Estimates, from a fitted model

# ML-estimated linear thermal expansion coefficient [10⁻⁶/K]; ML-estimated bulk modulus [GPa]; ML-estimated atomic volume [Å^3]
Mn₂N₀.₆₅C₀.₂₅₉₂Ge₀.₀₁₀₈ is 15.7, 155, 10.36
CsY(WO₄)₂ is 9.9, 102, 14.11
Hf₀.₅₈Ta₀.₄₂C₀.₉₄ is 7.1, 281, 11.86
Cd₃MgTa₂O₉ is 8.5, 158, 12.06
Fe₂Ge₂O₇ [C2/m] is 6.0, 144, 11.57
K₂Na₃BiO₄ is 23.7, 36.6, 17.63
TiZr₀.₉₉Ge₀.₀₁F₆.₅ is 0.9, 54, 16.78
Tl₀.₉₆Ag₀.₀₄BSe₂ [I4/mcm] is 15.0, 28.4, 23.1
KY0.5La0.5W2O8 is 10.1, 93, 13.81
CuCd2InS4 is 6.9, 62, 23.1
Sc₂Co₉Ge₁₄ is 12.0, 144, 14.65
Ba(LiO)2 is 18.4, 71, 13.86
DyBa₂TaO₆ is 7.0, 155, 15.15
Eu2CoGe4 is 14.6, 66, 21.0
Ba₂F₁₄Pd₂Sr is 19.0, 44.6, 14.51
H₂Pd is 15.6, 123, 7.39
Lu0.4Na0.6 is 33.5, 16.8, 35.8
Sr₂PtO₄ is 11.9, 130, 14.01
Ni₃RhS₆ is 11.5, 98, 15.36
CaSn₀.₈₅Ge₀.₁₅ is 17.5, 42.2, 29.3
Al₁.₅Co₀.₅ is 12.4, 121, 14.29
Zn₀.₃₁Mn₂.₆₉O₄ is 8.4, 179, 10.68
In₂Cu₃O₆ is 9.1, 154, 11.42
AgSi₆ is 6.5, 93, 18.86
CaCu₃Ti₃.₅Fe₀.₅O₁₂ is 9.5, 212, 10.10
AlHO is 9.3, 68, 10.26
Hf₃Si₀.₃Ge₀.₇C₂ [P6₃/mmc] is 7.7, 190, 14.42
Rh₀.₉Fe₀.₁F₃ is 14.7, 49.1, 11.93
CoTe₀.₉₄Ni₀.₀₆ is 14.2, 68, 18.57
Mn₄Cu₂Ge₇O₂₀ is 6.4, 122, 11.70
CaCoSiO₄ is 10.4, 113, 11.91
K₀.₉₄Ti₀.₆₄Ni₀.₃₆O₂ is 15.6, 73, 14.92